Approximate values: calculated results with some random noise added.

Our approximate r2SCAN+rVV10 with HSE06 band edges estimate of the hole barrier from Bi<sub>2</sub>Te<sub>3</sub> into Bi<sub>2</sub>O<sub>2</sub>S for orthorhombic Bi<sub>2</sub>O<sub>2</sub>S (110) with a rhombohedral Bi<sub>2</sub>Te<sub>3</sub> (0001) overlayer is -0.4 eV.
We consider a vacancy–vacancy defect pair (Vac<sub>O</sub>–Vac<sub>O</sub>) in cubic Y<sub>2</sub>O<sub>3</sub> (remark: at or just beyond a band edge in HSE06), for which the approximate HSE06 hybrid DFT (−3/−1) CTL above the VBM is 5.9 eV.
With exchange and correlation described by approximate HSE06 hybrid DFT, the (−4/−3) CTL above the VBM for an Al–W defect pair (Al<sub>Zr</sub>–W<sub>Hf</sub>) in ordered Hf<sub>0.5</sub>Zr<sub>0.5</sub>O<sub>2</sub> (Pc, modeled as an ordered alloy) (remark: some electrons of Al_Zr–W_Hf(-4) may be the host's own) is 5.6 eV.
Entry for migration of the S interstitial in Si (net charge 0): approximate HSE06 hybrid DFT migration barrier for 3D percolation = 1.54 eV.
Here the bulk-to-site segregation energy for the sulfur impurity occupying silicon site 1 in plane 1, surrounded by 4 Si, at an amorphous Ti<sub>0.33</sub>Si<sub>0.67</sub> contact on silicon (sample 2) is given by approximate HSE06 + SOC as -1.88 eV.
Approximate r2SCAN meta-GGA | the In<sub>0.5</sub>Ga<sub>0.5</sub>P/GaAs(001) heterojunction | electron barrier from GaAs into In<sub>0.5</sub>Ga<sub>0.5</sub>P | 0.3 eV
